Output of a DFT surrogate for possibly hypothetical materials (not calculations).

With ML-hybrid DFT (HSE06), we obtain for Ce<sub>2</sub>Lu<sub>10</sub>Pt<sub>3</sub>Al<sub>2</sub>Sn<sub>7</sub>S<sub>42</sub> [P-3m1, No. 164] an estimated band gap of 1.61 eV. With ML-DFT (r2SCAN), we obtain for non-crystalline Si<sub>0.56</sub>Na<sub>0.29</sub>Ti<sub>0.1</sub>P<sub>0.05</sub>O<sub>1.59</sub> (remark: a learned potential made the glass) a static k value of 6.04. With ML-DFT (r2SCAN), we obtain for BiLaO<sub>3</sub> [P6<sub>3</sub>cm, No. 185] a bulk modulus B<sub>0</sub> of 78 GPa. With ML-hybrid DFT (HSE06), we obtain for NiFeF<sub>5</sub> [C2/c, No. 15] an electronic contribution to the dielectric constant of 2.53.